Approximate values from a learned model for known or invented materials

With ML-r2SCAN shifted to the HSE06 gap + SOC, we obtain for RbBiSe2 in R-3m an energy at which direct absorption first reaches 1 per micrometre of 1.5 eV. Calculations on Ag2Hf2Zr in I4/mmm with ML-DFT (r2SCAN) yield an imaginary dielectric function ε2 (interband only) at 1 eV of 32. With ML-DFT (r2SCAN), we obtain for amorphous Co77B17Sc6 (remark: a learned potential made the glass) an average number of nearest neighbors per atom of 12. With ML-DFT (r2SCAN), we obtain for Ga2Se6Sr3 in R3 a polaron binding energy for electrons of 31 meV. Calculations on As6Ni15SbSc in Fm-3m with ML-r2SCAN+rVV10 yield a root-mean-square Fermi velocity of 2.7 ×10⁵ m/s. With ML-DFT (r2SCAN), we obtain for Mo8WY3 in Immm a R at the reflectance dip of 57 %. With ML-DFT (r2SCAN), we obtain for CuSi7 in P-3m1 an imaginary dielectric function ε2 (interband only) at 0.5 eV of 3.9. With ML-DFT (r2SCAN), we obtain for Au6Cd15H15I10N15Sn4 in Cmc21 an elastic constant C12 of 29 GPa. With ML-r2SCAN+rVV10, we obtain for CdCsNdSe3 in Cmcm (at a temperature of 300 K) a median lifetime of heat-carrying phonons of 9 ps. Calculations on F7OsRb3 in P4/mbm with ML-DFT (r2SCAN) yield an estimated direct gap Eg^dir of 0.7 eV. Calculations on NiSbO(AsO4) in C2/c with ML-r2SCAN+U+rVV10 yield an E(lowest non-FM order) − E(FM) of -5 meV per magnetic atom. Calculations on Al9Cu11 in C2/m with ML-DFT (r2SCAN) yield a VLT (10 nm film) of 15 %. Calculations on GaHgInTe4 in I-4 with ML-r2SCAN+rVV10 and r2SCAN yield a largest squared thickness coupling factor of 0.6 %. With ML-r2SCAN+U, we obtain for F6MnSr in R-3m an estimated logarithmic volume derivative of the minimum direct bandgap of -0.7 eV. With ML-DFT (r2SCAN), we obtain for AgBiCd2S4 in P2/m an elastic constant C66 of 26 GPa. Calculations on Al3Fe6Ir2Nb3Y in P4/mmm with ML-DFT (r2SCAN) yield a maximum on-site magnetic moment of 2.2 μB.